Rough figures, taken from calculations and perturbed at random

| compound | symmetry | system | functional | remark | result |
|---|---|---|---|---|---|
| monoclinic HfO2 | - | N occupying one O site immediately neighbouring one Ba atom in place of a host Hf atom | approximate HSE06 | - | binding energy (positive if they attract) (Ba_Hf(-2) + N_O(+1) → Ba_Hf–N_O(-1)) 2.12 eV |
| HfZrO4 | Pc | La on Zr's site next to La on Zr's site, an ordered alloy | approximate HSE06 | La_Zr–La_Zr(+1) has rearranged away from the named sites; the host may rearrange around La_Zr–La_Zr(+1); a lower state of La_Zr–La_Zr(+1) may be missing; the host may rearrange around La_Zr(+1) | binding energy (positive if they attract) (La_Zr(0) + La_Zr(+1) → La_Zr–La_Zr(+1)) 0.78 eV |
| α-Al2O3 | - | carbon on the aluminum site paired with a missing aluminum atom | approximate HSE06 | the host may rearrange around C_Al–v_Al(-7); C_Al–v_Al(-7) may not be converged; the host may rearrange around C_Al(-3); v_Al can rearrange into a lower defect | binding energy (attraction positive) for C_Al(-3) + v_Al(-3) + e⁻ → C_Al–v_Al(-7) -1.59 eV |
| wurtzite AlN | P63mc | nearest-neighbor pair of C substituting for N and a Be atom occupying an Al site | approximate HSE06 | - | E_B (neutral) 0.91 eV |
| diamond cubic Si | - | Sn on Si's site next to interstitial Ni | approximate HSE06 | - | binding energy associated with Sn_Si(0) + Ni_i(0) + h⁺ → Sn_Si–Ni_i(+1) 0.08 eV |
| 4H-SiC | - | interstitial C next to interstitial F | approximate HSE06 | the host may rearrange around C_i–F_i(0) | charge-conserving binding energy for C_i(+1) + F_i(-1) → C_i–F_i(0) 1.4 eV |
| wurtzite GaN | - | Al-on-Ga substitution in the first coordination shell of the P_N substitutional defect | approximate HSE06 | - | complex binding energy for total charge 0 -0.62 eV |
| monoclinic ZrO2 | P21/c | Sr_Zr substitutional defect as a nearest neighbour of N occupying one O site | approximate HSE06 | - | stabilization energy of the pair in N_O(+4) + Sr_Zr(-1) → N_O–Sr_Zr(+3) 2.52 eV |
| rhombohedral LaAlO3 | - | N in place of one O atom paired with a H_i interstitial | approximate HSE06 | the host may rearrange around N_O–H_i(+2) | binding energy of the complex formed via N_O(+1) + H_i(+1) → N_O–H_i(+2) 0.37 eV |
| quartz-type GeO2 | - | single Si atom replacing Ge paired with substitutional Al on the Ge site at nearest-neighbour distance | approximate HSE06 | - | pair binding energy (Al_Ge(0) + Si_Ge(0) → Al_Ge–Si_Ge(0)) 0.13 eV |
| orthorhombic Si2N2O | - | H at an interstitial site as a nearest neighbour of N at a site normally held by O | approximate HSE06 | - | defect-pair binding energy for N_O(-1) + H_i(-1) → N_O–H_i(-2) -0.34 eV |
| monoclinic Ga2O3 | - | Be substituting for Ga next to a Ga vacancy | approximate HSE06 | Be_Ga–v_Ga(-4) may not be converged; Be_Ga–v_Ga can rearrange into a lower defect; v_Ga can rearrange into a lower defect | energy released by the reaction Be_Ga(-1) + v_Ga(-3) → Be_Ga–v_Ga(-4) -0.87 eV |
| ZB GaAs | - | Te on As's site next to interstitial H | approximate HSE06 | - | energy gain upon Te_As(+1) + H_i(+1) → Te_As–H_i(+2) 0.04 eV |
| alpha-quartz SiO2 | P3221 | nearest-neighbour configuration of a single C atom replacing Si and a vacant O site | approximate HSE06 | some electrons of C_Si(-2) may be the host's own; the host may rearrange around C_Si(-2) | binding energy (positive if they attract) (C_Si(-2) + v_O(0) → C_Si–v_O(-2)) 1.43 eV |